Estimated by a model fitted to DFT

1. cubic Sc2O3 (Ia-3), Cl on O's site next to interstitial Na: ML-HSE06 pair binding energy for (Cl$_{\mathrm{O}}$–Na$_{\mathrm{i}}$)$^{0}$ from Cl$_{\mathrm{O}}^{-}$ + Na$_{\mathrm{i}}^{+}$ (energy cost of separating the pair) 0.6 eV
2. zinc-blende ZnS (F$\bar{4}$3m, no. 216), aluminum interstitial migration, triply positive: surrogate r2SCAN migration barrier 1.32 eV
3. monoclinic HfO2 (P21/c), interstitial N next to interstitial vanadium (V, which isn't a vacancy): estimated HSE06 pair binding energy for (N$_{\mathrm{i}}$–vanadium$_{\mathrm{i}}$)$^{2-}$ from N$_{\mathrm{i}}^{3-}$ + vanadium$_{\mathrm{i}}^{+}$ (energy cost of separating the pair) 1.56 eV
4. wurtzite GaN (P63mc), Li on Ga's site next to Ti on Ga's site: estimated HSE06 (remark: shallow levels aren't counted) (0/-) charge transition level below the CBM 2.49 eV
5. cubic boron arsenide (F$\bar{4}$3m, no. 216), oxygen substitutional on arsenic next to an aluminum substitutional on boron: ML-predicted HSE06 pair binding energy for (Al$_{\mathrm{B}}$–O$_{\mathrm{As}}$)$^{-}$ from Al$_{\mathrm{B}}^{0}$ + O$_{\mathrm{As}}^{-}$ (energy cost of separating the pair) 1.51 eV
6. C (carbon) (Fd$\bar{3}$m, no. 227), native carbon interstitial next to substitutional gallium: ML-HSE06 pair binding energy for Fermi level in the middle of the gap (energy cost of separating the pair) 1.52 eV
7. α-quartz SiO2 (P3221), As on O's site next to Ga on O's site: surrogate HSE06 pair binding energy for neutral defects (energy cost of separating the pair) 3.25 eV
8. α-alumina (R$\bar{3}$c, no. 167), lithium substitutional on aluminum next to a calcium substitutional on aluminum: ML-predicted HSE06 pair binding energy for (Ca$_{\mathrm{Al}}$–Li$_{\mathrm{Al}}$)$^{-}$ from Ca$_{\mathrm{Al}}^{-}$ + Li$_{\mathrm{Al}}^{0}$ (energy cost of separating the pair) 1.06 eV
9. fluorite-type nickel disilicide (Fm$\bar{3}$m, no. 225), migration of the Ru$_{\mathrm{Si}}$–V$_{\mathrm{Si}}$ pair: ML-predicted r2SCAN migration barrier 2.14 eV
10. Si (silicon), chromium interstitial defect next to a carbon interstitial defect: ML-predicted HSE06 pair binding energy for Fermi level at the conduction band minimum (energy cost of separating the pair) 2.08 eV
11. CaF2 (Fm-3m), La on Ca's site next to interstitial K: estimated HSE06 (remark: shallow levels aren't counted) (0/-) charge transition level above the VBM 9.38 eV
12. zinc-blende GaSb (F-43m), Cu on Ga's site next to interstitial K: ML-HSE06 (remark: shallow levels aren't counted) (0/-) charge transition level above the VBM 0.03 eV
13. m-zirconia, cobalt interstitial defect next to a calcium substitutional on zirconium: ML-HSE06 (remark: shallow levels aren't counted) (+/0) charge transition level above the VBM 1.72 eV
14. InP (indium phosphide), gallium substitutional on phosphorus next to an arsenic substitutional on indium: surrogate HSE06 pair binding energy for (As$_{\mathrm{In}}$–Ga$_{\mathrm{P}}$)$^{-}$ from As$_{\mathrm{In}}^{0}$ + Ga$_{\mathrm{P}}^{-}$ (energy cost of separating the pair) 1.37 eV
15. 3C-silicon carbide (F$\bar{4}$3m, no. 216), migration of the Ru$_{\mathrm{Si}}$–V$_{\mathrm{Si}}$ pair, triply positive: ML-HSE06 migration barrier 5.47 eV
16. bixbyite In2O3 (Ia-3), Zr on In's site next to interstitial Cu: ML-estimated HSE06 (remark: shallow levels aren't counted) (3+/2+) charge transition level above the VBM 1.03 eV
17. AlN (aluminum nitride), calcium substitutional on aluminum next to a carbon substitutional on aluminum: surrogate HSE06 (remark: shallow levels aren't counted) (2+/+) charge transition level above the VBM 0.24 eV
18. cubic boron nitride, chlorine interstitial defect next to a boron-site vacancy: ML-predicted HSE06 (remark: shallow levels aren't counted) (-/2-) charge transition level above the VBM 3.02 eV
19. Ge (germanium), nickel interstitial defect next to substitutional boron: surrogate HSE06 pair binding energy for Fermi level in the middle of the gap (energy cost of separating the pair) 0.18 eV
20. InGaZnO$_{4}$ (IGZO) (P2/m, no. 10), zirconium substitutional on gallium next to an iron substitutional on zinc, modeled as an ordered alloy: surrogate HSE06 pair binding energy for (Fe$_{\mathrm{Zn}}$–Zr$_{\mathrm{Ga}}$)$^{+}$ from Fe$_{\mathrm{Zn}}^{0}$ + Zr$_{\mathrm{Ga}}^{+}$ (energy cost of separating the pair) 0.19 eV
21. hexagonal lanthanum oxide (P$\bar{3}$m1, no. 164), selenium interstitial migration, net charge 0: estimated HSE06 migration barrier 0.85 eV
22. β-gallium oxide, molybdenum substitutional on gallium next to a calcium substitutional on gallium: surrogate HSE06 pair binding energy for (Ca$_{\mathrm{Ga}}$–Mo$_{\mathrm{Ga}}$)$^{0}$ from Ca$_{\mathrm{Ga}}^{-}$ + Mo$_{\mathrm{Ga}}^{+}$ (energy cost of separating the pair) 0.53 eV
23. tetragonal germanium dioxide, potassium interstitial defect next to an aluminum substitutional on germanium: estimated HSE06 pair binding energy for (Al$_{\mathrm{Ge}}$–K$_{\mathrm{i}}$)$^{0}$ from Al$_{\mathrm{Ge}}^{-}$ + K$_{\mathrm{i}}^{+}$ (energy cost of separating the pair) 0.56 eV
24. β-Si3N4 (P63/m), As on N's site next to Fe on Si's site: ML-estimated HSE06 pair binding energy for (As$_{\mathrm{N}}$–Fe$_{\mathrm{Si}}$)$^{2+}$ from As$_{\mathrm{N}}^{2+}$ + Fe$_{\mathrm{Si}}^{0}$ (energy cost of separating the pair) 2.41 eV